Values estimated by a neural network for known or invented materials (not calculations):

Calculations on a δ-Ni₂Si(100)/orthorhombic FeSe₂(001) stack with ML-r2SCAN+rVV10 (remark: this method failed a lab check) yield a separation work of 2.25 J/m^2. Calculations on a tetragonal SnF₄(001)/rock-salt GdSb(100) stack, coincidence cell 2 with ML-r2SCAN+rVV10 (remark: this method failed a lab check) yield a separation work of 1.18 J/m^2. Calculations on a rhombohedral BaSnF₆(101̄0)/monoclinic YTaO₄(001) stack with ML-r2SCAN+rVV10 (remark: this method failed a lab check) yield a separation work of 0.99 J/m^2. With ML-r2SCAN+rVV10, we obtain for a β-Zr₂N₂S(0001)/cubic BaO(100) stack (remark: this method failed a lab check) a separation work of 0.97 J/m^2. With ML-r2SCAN+rVV10, we obtain for a cubic LiCl(100)/orthorhombic Ru₅Si₃(010) stack, coincidence cell 2 (remark: this method failed a lab check) a separation work of 0.59 J/m^2. Calculations on a hexagonal YGa₂(101̄1)/cubic Cu₃Au(110) stack with ML-r2SCAN+rVV10 (remark: this method failed a lab check) yield a separation work of 2.66 J/m^2. With ML-r2SCAN+rVV10, we obtain for an orthorhombic Sr₃Sn₂O₇(100)/orthorhombic RuSb₂(010) stack (remark: this method failed a lab check) a separation work of 0.38 J/m^2. Calculations on F-43m GaN(110) on Imma MgB7(010) with ML-r2SCAN+rVV10 (remark: this method failed a lab check) yield a separation work of 2.59 J/m^2. With ML-r2SCAN+rVV10, we obtain for a tetragonal ZrH₂(101)/rhombohedral RbSmSe₂(0001) stack (remark: this method failed a lab check) a separation work of 0.17 J/m^2. Calculations on a CsCl-type LiTl(110)/tetragonal SnO₂(101) stack with ML-r2SCAN+rVV10 (remark: this method failed a lab check) yield a separation work of 2.00 J/m^2. With ML-r2SCAN+rVV10, we obtain for Fm-3m SrF2(110) on P21/m HfSe3(001) (remark: this method failed a lab check) a separation work of 0.29 J/m^2. With ML-r2SCAN+rVV10, we obtain for P-3m1 La2O3(0001) on R-3m Ca2PI(0001) (remark: this method failed a lab check) a separation work of 0.22 J/m^2. With ML-r2SCAN+rVV10, we obtain for a hexagonal WB₂(0001)/cubic PtSn₂(111) stack (remark: this method failed a lab check) a separation work of 2.72 J/m^2. Calculations on a L12 HfIr₃(100)/rhombohedral Sb(0001) stack with ML-r2SCAN+rVV10 (remark: this method failed a lab check) yield a separation work of 2.88 J/m^2. With ML-r2SCAN+rVV10, we obtain for a cubic LaMg(100)/orthorhombic Au₂O₃(010) stack (remark: this method failed a lab check) a separation work of 6.56 J/m^2. Calculations on an orthorhombic PbZrO₃(001)/trigonal GeO₂(101̄0) stack, coincidence cell 2 with ML-r2SCAN+rVV10 (remark: this method failed a lab check) yield a separation work of 2.33 J/m^2. With ML-r2SCAN+rVV10, we obtain for a cubic Xe(110)/orthorhombic MgGeN₂(010) stack, coincidence cell 2 (remark: this method failed a lab check) a separation work of 0.17 J/m^2. With ML-r2SCAN+rVV10, we obtain for a trigonal Ge₂Sb₂Te₅(0001)/fcc Au(110) stack, coincidence cell 2 (remark: this method failed a lab check) a separation work of 1.05 J/m^2. Calculations on an orthorhombic Ba₃P₄(010)/orthorhombic ThS₂(001) stack, coincidence cell 2 with ML-r2SCAN+rVV10 (remark: this method failed a lab check) yield a separation work of 0.90 J/m^2. With ML-r2SCAN+rVV10, we obtain for a rhombohedral MnTiO₃(011̄2)/bcc Mo(110) stack, coincidence cell 2 (remark: this method failed a lab check) a separation work of 2.47 J/m^2. Calculations on a hexagonal VB₂(101̄2)/InSe(0001) (P6₃/mmc) stack with ML-r2SCAN+rVV10 (remark: this method failed a lab check) yield a separation work of 1.39 J/m^2. With ML-r2SCAN+rVV10, we obtain for a rhombohedral Y₂C(101̄4)/trigonal SiO₂(101̄0) stack (remark: this method failed a lab check) a separation work of 3.31 J/m^2. Calculations on a hexagonal Zn(0001)/PbFCl-type NdSF(001) stack with ML-r2SCAN+rVV10 (remark: this method failed a lab check) yield a separation work of 0.54 J/m^2. With ML-r2SCAN+rVV10, we obtain for a hexagonal GaN(101̄0)/hexagonal Tc(0001) stack (remark: this method failed a lab check) a separation work of 2.93 J/m^2. Calculations on an orthorhombic SrCO₃(001)/hexagonal PdTe(101̄0) stack with ML-r2SCAN+rVV10 (remark: this method failed a lab check) yield a separation work of 0.31 J/m^2. Calculations on an orthorhombic Nb₃B₄(001)/cubic Fe(100) stack with ML-r2SCAN+rVV10 (remark: this method failed a lab check) yield a separation work of 4.99 J/m^2. Calculations on a rhombohedral IrF₃(101̄1)/hexagonal Zr(101̄1) stack with ML-r2SCAN+rVV10 (remark: this method failed a lab check) yield a separation work of 5.46 J/m^2. With ML-r2SCAN+rVV10, we obtain for Pnma PtGe(001) on R-3m RbHoSe2(10-14), fit 3 (remark: this method failed a lab check) a separation work of 0.72 J/m^2. With ML-r2SCAN+rVV10, we obtain for a cubic HoTl(110)/rhombohedral NaLuS₂(0001) stack (remark: this method failed a lab check) a separation work of 0.57 J/m^2. Calculations on Im-3m K(110) on P4/nmm ZrSiSe(001) with ML-r2SCAN+rVV10 (remark: this method failed a lab check) yield a separation work of 0.82 J/m^2. Calculations on a tetragonal Ti₂N(110)/cubic LaMg(110) stack, coincidence cell 3 with ML-r2SCAN+rVV10 (remark: this method failed a lab check) yield a separation work of 2.64 J/m^2. Calculations on a rhombohedral NiS(022̄1)/tetragonal SnO₂(100) stack with ML-r2SCAN+rVV10 (remark: this method failed a lab check) yield a separation work of 0.71 J/m^2.